# Properties predicted by machine learning for possibly hypothetical materials (not calculations)

ML-r2SCAN+rVV10 gives the (110) surface of K2CS3 in C2/c an IP of 4.58 eV.

ML-DFT-r2SCAN gives the Cs3 Hf1 Na1 O4 (001) surface in P2_1/m, no. 11 an IP of 3.29 eV.

ML-DFT-r2SCAN gives the (010) surface of TbHfSe3F in P21/c (remark: 4f levels left out) an IP of 6.21 eV.

ML-DFT-r2SCAN gives the (10-1) surface of Ca2BAs2Br in C2/c an IP of 4.53 eV.

ML-r2SCAN+rVV10 gives the Ag1 P2 Sb1 Te6 (0001) surface in R-3, no. 148 an IP of 5.20 eV.

ML-DFT-r2SCAN predicts that the Hf1 O4 Sn1 (001) surface in Pnc2, no. 30 has an IP of 7.31 eV.

ML-r2SCAN+rVV10 predicts that the (010) surface of SrBiS2F in Pmn21 has an IP of 5.45 eV.

ML-DFT-r2SCAN predicts that the (101) surface of BaB2Si2O8 in P21/c has an IP of 6.46 eV.